Calculated results with some random noise added

Within approximate hybrid DFT (HSE06), the point defect Cu_Zn in zinc monoxide (ZnO) (remark: at or just beyond a band edge in HSE06) is found to have a (0/−1) acceptor level below the conduction band of -0.69 eV.

The (Va_Sn + H_i) complex in cassiterite (tin(IV) oxide) was studied in approximate hybrid DFT (HSE06) (remark: v_Sn–H_i(+1) can rearrange into a lower defect; the host may rearrange around v_Sn–H_i(+1); the host may rearrange around v_Sn–H_i(0); v_Sn–H_i can rearrange into a lower defect), where its (+1/0) donor level below the conduction band equals 1.32 eV.

Within approximate hybrid DFT (HSE06), the (B_C + Cl_C) complex in 4H-carborundum is found to have a (+1/0) donor level below the conduction band of 0.67 eV.

The (F_O + Y_Ti) complex in anatase titanium(IV) oxide (I41/amd) was studied in approximate hybrid DFT (HSE06), where its (+1/0) donor level below the conduction band equals 2.68 eV.

The (Ge_Ga + Va_Ga) complex in gallium mononitride (GaN) was studied in approximate hybrid DFT (HSE06), where its (0/−1) acceptor level below the conduction band equals 1.85 eV.

Within approximate hybrid DFT (HSE06), Ga on Hf's site next to Ta on Hf's site in HfZrO4 (Pc) (an ordered alloy) (remark: some electrons of Ga_Hf–Ta_Hf(-4) may be the host's own; the host may rearrange around Ga_Hf–Ta_Hf(-4)) is found to have a (−2/−4) transition level below the conduction band of 0.43 eV.

Within approximate hybrid DFT (HSE06), the point defect H_i in monoclinic zirconium(IV) oxide (P21/c) is found to have a (+1/−1) transition level below the conduction band of 1.13 eV.

Within approximate hybrid DFT (HSE06), the (F_O + Va_O) complex in monoclinic hafnium(IV) oxide (P21/c) is found to have a (−1/−2) double acceptor level below the conduction band of 0.54 eV.